Machine-learning estimates, not calculations

| formula | method | remark | interfacial work of separation [J/m²] |
|---|---|---|---|
| Ibam V6Si5(010) on Fm-3m ScS(100) | ML-estimated r2SCAN+rVV10 | - | 2 |
| Fm-3m ScAs(100) on Pbam Ru5Si3(100) | ML-estimated r2SCAN+rVV10 | - | 2.68 |
| copper (001) in contact with lithium chloride (110) | ML-estimated r2SCAN+rVV10 | this method failed a lab check: a work of adhesion's change between two substrates | 0.56 |
| cubic FeCo (110)/cubic Laves phase NdMg2 (110) interface | ML-estimated r2SCAN+rVV10 | - | 2.91 |
| orthorhombic calcium orthostannate (010)/rhombohedral AgScO2 (0001) interface | ML-estimated r2SCAN+rVV10 | - | 2.22 |
| pyrite-type palladium diarsenide (110)/body-centered cubic sodium (110) interface | ML-estimated r2SCAN+rVV10 | - | 1.34 |
| body-centered cubic sodium (111)/4H silicon carbide (0001)B interface | ML-estimated r2SCAN+rVV10 | this method failed a lab check: work of separation | 2.26 |
| orthorhombic Sr3GeO (100)/rhombohedral RbHoS2 (0001) interface | ML-estimated r2SCAN+rVV10 | - | 0.94 |
| tetragonal zirconium dihydride (101)/tetragonal silver tetrafluoroaurate (100) interface | ML-estimated r2SCAN+rVV10 | this method failed a lab check: work of separation | 4.31 |
| cubic AuZn (100)/cubic BaMoO3 (100) interface | ML-estimated r2SCAN+rVV10 | - | 1.57 |
| Pm-3m HfIr3(110) on Fm-3m Li3Sb(110) | ML-estimated r2SCAN+rVV10 | this method failed a lab check: work of separation | 2.66 |
| I41md NbAs(101) on R-3m Sr2NI(0001) | ML-estimated r2SCAN+rVV10 | this method failed a lab check: work of separation | 0.37 |
| cubic Mo3Ga (110)/hexagonal NbAu2 (10-11) interface | ML-estimated r2SCAN+rVV10 | - | 4.06 |
| tetragonal diplatinum silicide (100)/ReO3-type scandium fluoride (110) interface | ML-estimated r2SCAN+rVV10 | this method failed a lab check: work of separation | 0.39 |
| D0a Cu3Al (100)/trigonal Ti6O (0001) interface | ML-estimated r2SCAN+rVV10 | - | 3.97 |
| R-3m CuCrO2(1-102) on Pnma CaZrO3(100) | ML-estimated r2SCAN+rVV10 | - | 1.2 |
| cubic mercuric fluoride (111)/orthorhombic InGaN2 (100) [wurtzite (11-20)] interface | ML-estimated r2SCAN+rVV10 | - | 1.97 |
| orthorhombic hafnium monosilicide (110)/rhombohedral RbSmO2 (10-14) interface | ML-estimated r2SCAN+rVV10 | this method failed a lab check: work of separation | 1.19 |
| orthorhombic zirconium monosilicide (010)/tetragonal Zr3Ge (100) interface | ML-estimated r2SCAN+rVV10 | - | 3.1 |
| titanium (0001) in contact with ditungsten carbide (111) | ML-estimated r2SCAN+rVV10 | this method has passed no lab check, and failed one on pairs that react | 5.14 |
| tetragonal Mn2Au (001)/tetragonal dizirconium silicide (001) interface | ML-estimated r2SCAN+rVV10 | - | 3.44 |
| NaCl-type sodium iodide (110)/t-ZrO2 (101) interface | ML-estimated r2SCAN+rVV10 | - | 0.53 |
| orthorhombic iron carbide (010)/cubic TmAu (110) interface | ML-estimated r2SCAN+rVV10 | - | 3.08 |
| cubic Nb3Pt (110)/cubic YPd3 (110) interface | ML-estimated r2SCAN+rVV10 | - | 4.26 |
| monoclinic tantalum diantimonide (10-1)/cubic Laves phase YRh2 (111) interface | ML-estimated r2SCAN+rVV10 | - | 2.45 |
| titanium disilicide (010) (Fddd)/rhombohedral antimony telluride (0001) interface | ML-estimated r2SCAN+rVV10 | this method failed a lab check: work of separation | 0.88 |
| I4/mmm In(001) on I41md TaAs(001) | ML-estimated r2SCAN+rVV10 | - | 2.99 |
| Al(001) on La2SiO5(−101) (X1 oxyorthosilicate structure) | ML-estimated r2SCAN+rVV10 | this method failed a lab check: a work of adhesion's change between two substrates | 0.94 |
| cubic MgPd (110)/corundum-type chromia (0001) interface | ML-estimated r2SCAN+rVV10 | this method failed a lab check: work of separation | 2.47 |
| trigonal dititanium oxide (01-11)/cubic ZrIr3 (100) interface | ML-estimated r2SCAN+rVV10 | - | 5.28 |
| MgCu2-type ScNi2 (110)/cubic indium phosphide (110) interface | ML-estimated r2SCAN+rVV10 | this method failed a lab check: work of separation | 2.93 |
| R-3m Y2C(0001) on P63/mmc Co(10-11) | ML-estimated r2SCAN+rVV10 | - | 3.36 |